Machine-learning estimates, not calculations

monoclinic HfO2 (space group P21/c), pair made of Mg substituting for Hf and a Be interstitial (Mg_Hf–Be_i); surrogate HSE06; binding energy (positive if they attract) (Mg_Hf(-2) + Be_i(+2) → Mg_Hf–Be_i(0)) 1.91 eV
beta-Si3N4 (space group P63/m), pair made of Nb substituting for Si and S substituting for N (NbSi–SN); ML-HSE06; binding energy (positive if they attract) (Nb_Si(-1) + S_N(-1) → Nb_Si–S_N(-2)) 1.16 eV
C (space group Fd-3m), Ag on C's site next to S on C's site; ML-estimated HSE06; binding energy (positive if they attract) (Ag_C(-1) + S_C(+2) → Ag_C–S_C(+1)) 4.48 eV
Si-I, pair made of a single vacancy and a Cu interstitial (Vac_Si–Cu_i); ML-estimated HSE06; binding energy (positive if they attract) (v_Si(-2) + Cu_i(+1) → v_Si–Cu_i(-1)) 2.03 eV